Properties predicted by machine learning

crystal; space group; theory; result
monoclinic Zn5Te3Se2; C2; ML-r2SCAN+rVV10 and PBEsol; electronic permittivity 8.2
tetragonal FrTcO4; I41/amd; ML-r2SCAN meta-GGA; electronic permittivity 2.65
monoclinic BaBi2O4; C2/c; ML-r2SCAN meta-GGA; electronic permittivity by r2SCAN 4.20
monoclinic CaGd4MgZr2O12; Pc; ML-HSE06, on the structure from r2SCAN; electronic permittivity 4.00
triclinic Sc2W2O9; P1; ML-r2SCAN meta-GGA; electronic permittivity 4.85
SrYCuTe2Se; Cmcm; ML-r2SCAN and r2SCAN+rVV10; electronic permittivity 8.0
triclinic Bi2Zn(H2P2O7)2·2H2O; P-1; ML-r2SCAN meta-GGA; electronic permittivity 3.05
K3Gd(BO3)2; Pnnm; ML-r2SCAN meta-GGA; electronic permittivity 2.74
monoclinic Hf2ZrO6; C2/m; ML-r2SCAN0; electronic permittivity 3.70
orthorhombic Al5As3Se3; Pmm2; ML-HSE06 hybrid DFT; electronic permittivity 6.57
tetragonal K16Ce8InBi7Te32; I-4; ML-r2SCAN and r2SCAN+rVV10; electronic permittivity 7.53
scheelite-type AgReO4; -; ML-r2SCAN meta-GGA; electronic permittivity 4.24
trigonal CaGe4O9; P321; ML-HSE06 hybrid DFT; electronic permittivity 3.11
F2Te2Se; R-3m; ML-r2SCAN meta-GGA; electronic permittivity by r2SCAN 9.9
orthorhombic KHBr2; Pnnm; ML-r2SCANh; electronic permittivity 2.49
triclinic Cu2Co2Hg3I12; P-1; ML-r2SCAN meta-GGA; electronic permittivity by r2SCAN 6.55
MgCoP2O7; C2; ML-HSE06 hybrid DFT; electronic permittivity 2.86
Nd3Cu3Si3SnS3O11; P-1; ML-HSE06 hybrid DFT; electronic permittivity 4.23
monoclinic Ti3Cu3SiGe2O15; P2; ML-HSE06 hybrid DFT; electronic permittivity 4.39
rhombohedral Ba2PBr; R-3m; ML-r2SCAN and r2SCAN+rVV10; electronic permittivity 5.10
monoclinic C11H8N2; Cc; ML-HSE06 hybrid DFT; electronic permittivity 3.14
CaFe15Rh2O20; Fd-3m; ML-r2SCAN meta-GGA; electronic permittivity 7.10
CuP2O6; P-31m; ML-HSE06 hybrid DFT; electronic permittivity 3.49
C11H17NO2; P21; ML-r2SCAN meta-GGA; electronic permittivity 2.52
triclinic TmNbO4; P-1; ML-r2SCAN meta-GGA; electronic permittivity 4.58
trigonal Ga2B3H5N5; P3m1; ML-r2SCAN meta-GGA; electronic permittivity 3.61
orthorhombic Sr3Li2Te4; Cmce; ML-HSE06 hybrid DFT; electronic permittivity 5.52
K4BeAlSi4O12Cl; I-4; ML-r2SCAN meta-GGA; electronic permittivity 2.29
triclinic TaO(PO4); P1; ML-r2SCAN meta-GGA; electronic permittivity by r2SCAN 3.55
orthorhombic RuSCl2; Immm; ML-HSE06 hybrid DFT; electronic permittivity 8.7
AgIn3As2Se2; P-4m2; ML-r2SCAN meta-GGA; electronic permittivity by r2SCAN 11.2
rhombohedral LiFeAlH6; R3; ML-r2SCAN meta-GGA; electronic permittivity 4.96